Estimates for ideal, clean interfaces

With ML-r²SCAN+rVV10, we obtain for bcc Ta(110)/cubic ZrRh3(111) an ideal work of separation of 5.2 J m-2.

With ML-r²SCAN+rVV10, we obtain for fcc Pt(110)/cubic IrP3(100) (remark: this method failed a lab check: work of separation) an ideal work of separation of 3.9 J m-2.